compound & theory & VBO (ZrS$_2$ − LaAlO$_3$) [eV] \\
\hline
trigonal ZrS$_2$ (0001)/rhombohedral LaAlO$_3$ (10-14) stack & ML-r²SCAN+rVV10 with HSE06 band edges & 0.82 \\